{"formula": "Mn₃Nb₂FeCu₂Pd", "sg": "R-3m", "xc": "ML-DFT-r2SCAN", "bulk modulus B [GPa]": 137}
{"formula": "Y5Si2S2", "sg": "Cmce", "xc": "ML-DFT-r2SCAN", "bulk modulus B [GPa]": 80}
{"formula": "Sc₉ThN₁₀", "sg": "P4/m", "xc": "ML-DFT-r2SCAN", "bulk modulus B [GPa]": 200}
{"formula": "melilite-type Ba₂MgGe₂O₇", "xc": "ML-DFT-r2SCAN", "bulk modulus B [GPa]": 81}
{"formula": "HfTi₂Ag", "sg": "P4/mmm", "xc": "ML-DFT-PBEsol", "bulk modulus B [GPa]": 120}
{"formula": "LiScCu₂", "sg": "P2₁/m", "xc": "ML-DFT-r2SCAN", "bulk modulus B [GPa]": 70}
{"formula": "Zr₃Zn₃Sb₃OsRh₆", "sg": "Fm-3m", "xc": "ML-DFT-r2SCAN", "bulk modulus B [GPa]": 175}
{"formula": "SrMnWO₆", "sg": "F-43m", "xc": "ML-r2SCAN+U", "bulk modulus B [GPa]": 168}
{"formula": "(H3S)MgCl2F", "sg": "P-3m1", "xc": "ML-r2SCAN+rVV10", "bulk modulus B [GPa]": 17}
{"formula": "SrFeCr2O8", "sg": "P3m1", "xc": "ML-r2SCAN+U", "bulk modulus B [GPa]": 61}
{"formula": "Pd₄Au₃In", "sg": "P3₁", "xc": "ML-DFT-r2SCAN", "bulk modulus B [GPa]": 159}
{"formula": "Ag3CoO4", "sg": "C2/c", "xc": "ML-r2SCAN+U", "bulk modulus B [GPa]": 120}
{"formula": "CaCo8GeC2", "sg": "R3", "xc": "ML-DFT-r2SCAN", "bulk modulus B [GPa]": 175}
{"formula": "GdIn₂Ga₂Se₈", "sg": "Immm", "xc": "ML-DFT-r2SCAN", "bulk modulus B [GPa]": 39}
{"formula": "LaZrIr", "sg": "P4/nmm", "xc": "ML-DFT-r2SCAN", "bulk modulus B [GPa]": 95}
{"formula": "SiC₂Sb₃", "sg": "R-3m", "xc": "ML-DFT-r2SCAN", "bulk modulus B [GPa]": 39}